Properties predicted by machine learning

amorphous B52Ga32Ba16 oxide / ML-r²SCAN+rVV10 (remark: a learned potential made the glass) / energy of formation -2.50 eV per atom
CaNiCuGa in R3m, no. 160 / ML-DFT (r2SCAN) / shear modulus 32.3 GPa
LiRe$_2$Si$_2$ in P4/mbm, no. 127 / ML-DFT (r2SCAN) / ω$_p$ 3.65 eV
Ag$_4$Se$_2$F in Cmcm, no. 63 / ML-DFT (r2SCAN) / enthalpy of formation -0.37 eV per atom
Ca$_3$PaBeO$_3$(11$\bar{1}$) surface in Cm, no. 8 / ML-DFT (r2SCAN) / work function 2.57 eV
a-Si$_{0.63}$Mg$_{0.37}$O$_{0.96}$N$_{0.45}$ / an ML model of a learned potential / volumetric mass density 2.73 g/cm³
a-B$_2$O$_3$–Al$_2$O$_3$–ZnO (37.6 mol% B$_2$O$_3$, 33.3 mol% Al$_2$O$_3$, 29.1 mol% ZnO) / ML-r²SCAN+rVV10 (remark: a learned potential made the glass) / energy of formation -2.67 eV per atom
Ag2S2SnTe in #36, substitutional thulium on the silver site, optimal growth conditions for forming the defect / ML-r²SCAN+rVV10 with HSE06 band edges (remark: further charges may be stable) / defect formation enthalpy with the Fermi energy at midgap 1.71 eV
Ra5As3F in I4/mcm, Ra migration by the vacancy mechanism, charge: 2, path: the easiest / ML-r²SCAN+rVV10 on a learned potential's paths / E$_m$ 0.67 eV
CuGaGeS$_4$ in I$\bar{4}$, no. 82, substitutional Ni impurity at the Cu site (Ni$_{Cu}$), at the allowed chemical potentials that minimize its formation energy / ML-r²SCAN with HSE06 band edges (remark: further charges may be stable) / defect formation enthalpy with the Fermi energy at midgap 0.46 eV
Y$_2$Rh$_6$Hg in Fm$\bar{3}$m, no. 225 / ML-DFT (r2SCAN) / shear modulus 62 GPa
RhZn3As3 in Pca21 / ML-r²SCAN+rVV10 / enthalpy of formation -0.23 eV per atom
ML WSSe (S side down) on a Nb$_2$CS$_2$ electrode / ML-r²SCAN+rVV10 with HSE06 band edges (remark: this method failed a lab check) / E$_c$ − E$_F$ at the interface 1.51 eV
Al$_4$Ag$_4$SeS$_6$O in Cmcm, no. 63 / ML-DFT (r2SCAN) / predicted energy gap 1.83 eV
Y$_3$Al in Pnma, no. 62 / ML-DFT (r2SCAN) / ω$_p$ 1.41 eV
Ni$_5$GaAs in P4/mmm, no. 123 / ML-PBEsol + spin-orbit coupling / electron-phonon resistivity at 300 K 18.0 micro-ohm cm